Surrogate-model predictions

At the surrogate r2SCAN+rVV10 level, Be(10-11) deposited on bcc W(110) shows an ideal work of separation (W_sep) of 4.79 J/m².

According to surrogate r2SCAN+rVV10, TiSi(110) deposited on La2SiO5(10-1) (remark: this method failed a lab check: work of separation) has an ideal work of separation (W_sep) of 1.26 J/m².

At the surrogate r2SCAN+rVV10 level, Be(0001) on Ta2Si(101) (CuAl2 structure) (remark: this method has passed no lab check, and failed one on pairs that react) shows a separation work of 3.59 J/m².

At the surrogate r2SCAN+rVV10 level, Im-3m Li(111) on Fm-3m Ag(110) shows an ideal work of separation (W_sep) of 2.05 J/m².

At the surrogate r2SCAN+rVV10 level, C2 Ni5Ge3(110) on Pnma Co2Si(100) shows an ideal work of separation (W_sep) of 4.39 J/m².

At the surrogate r2SCAN+rVV10 level, NiGe(001) deposited on SrMg2As2(10-11) (remark: this method failed a lab check: work of separation) shows an ideal work of separation (W_sep) of 1.05 J/m².

According to surrogate r2SCAN+rVV10, TiRe(100) deposited on WB2(0001) has an ideal work of separation (W_sep) of 6.31 J/m².

According to surrogate r2SCAN+rVV10, Zn(0001) deposited on CuSe2(101) has an ideal work of separation (W_sep) of 0.84 J/m².

According to surrogate r2SCAN+rVV10, Ir(111) deposited on PdAs2(111) has an ideal work of separation (W_sep) of 3.62 J/m².

According to surrogate r2SCAN+rVV10, PbClF(001) deposited on KErTe2(10-14) has an ideal work of separation (W_sep) of 0.35 J/m².

According to surrogate r2SCAN+rVV10, LuMg(100) deposited on Ta(100) has an ideal work of separation (W_sep) of 2.93 J/m².

At the surrogate r2SCAN+rVV10 level, Y5Ge3(10-10) deposited on YBO3(100) (remark: this method failed a lab check: work of separation) shows an ideal work of separation (W_sep) of 1.95 J/m².

According to surrogate r2SCAN+rVV10, MgB2(10-11) deposited on MgAl2Se4(0001) (remark: this method failed a lab check: work of separation) has an ideal work of separation (W_sep) of 0.35 J/m².

At the surrogate r2SCAN+rVV10 level, K(110)/Ti-ended Ti2GaC(0001) (remark: this method has passed no lab check, and failed one on pairs that react) shows a separation work of 0.89 J/m².

According to surrogate r2SCAN+rVV10, CoB(001) deposited on LaPd3(111) has an ideal work of separation (W_sep) of 3.68 J/m².

According to surrogate r2SCAN+rVV10, Pa-3 PdSb2(111) on P63/mmc Na3Sb(0001) (remark: this method failed a lab check: work of separation) has an ideal work of separation (W_sep) of 1.04 J/m².

At the surrogate r2SCAN+rVV10 level, Cmc21 WP2(021) on Pnma ZrGe(010) shows an ideal work of separation (W_sep) of 2.28 J/m².

At the surrogate r2SCAN+rVV10 level, Nb2C(100) deposited on Zr3GeO8(001) (remark: this method failed a lab check: work of separation) shows an ideal work of separation (W_sep) of 2.87 J/m².

At the surrogate r2SCAN+rVV10 level, Pm-3n Nb3Pt(100) on Pm-3m VRh3(100) shows an ideal work of separation (W_sep) of 5.58 J/m².

According to surrogate r2SCAN+rVV10, SrSe(100) deposited on Lu2O3(100) has an ideal work of separation (W_sep) of 0.88 J/m².

At the surrogate r2SCAN+rVV10 level, FePd(001) deposited on Li2O(111) (remark: this method failed a lab check: work of separation) shows an ideal work of separation (W_sep) of 1.3 J/m².

At the surrogate r2SCAN+rVV10 level, Rh(111)/ZnTiO3(10−14) (remark: this method failed a lab check: a work of adhesion's change between two substrates) shows a separation work of 1.39 J/m².

According to surrogate r2SCAN+rVV10, Nb3Se4(11-20) deposited on BaHI(001) (remark: this method failed a lab check: work of separation) has an ideal work of separation (W_sep) of 0.16 J/m².

According to surrogate r2SCAN+rVV10, ThNiSn(110) deposited on ZnSiAs2(110) has an ideal work of separation (W_sep) of 1.68 J/m².

At the surrogate r2SCAN+rVV10 level, Pm-3m TiIr3(100) on Fd-3m HfW2(100) shows an ideal work of separation (W_sep) of 6.3 J/m².

At the surrogate r2SCAN+rVV10 level, WSi2(110) deposited on GaAs(111)B (remark: this method failed a lab check: work of separation) shows an ideal work of separation (W_sep) of 1.74 J/m².

According to surrogate r2SCAN+rVV10, Ni3Ge(100) deposited on NaHF2(01-12) (remark: this method failed a lab check: work of separation) has an ideal work of separation (W_sep) of 0.56 J/m².

According to surrogate r2SCAN+rVV10, Ga(010)/W5Si3(101) (remark: this method has passed no lab check, and failed one on pairs that react) has a separation work of 2.97 J/m².

At the surrogate r2SCAN+rVV10 level, Pnnm CaCl2(110) on C2/c Ta2O5(111) shows an ideal work of separation (W_sep) of 0.62 J/m².

According to surrogate r2SCAN+rVV10, Fm-3m Al(100) on Cmcm TaB(111) has an ideal work of separation (W_sep) of 3.56 J/m².

At the surrogate r2SCAN+rVV10 level, HoTl(100) deposited on ZrSi2(010) shows an ideal work of separation (W_sep) of 3.68 J/m².

At the surrogate r2SCAN+rVV10 level, Al2TiO5(010) deposited on SrF2(110) shows an ideal work of separation (W_sep) of 0.86 J/m².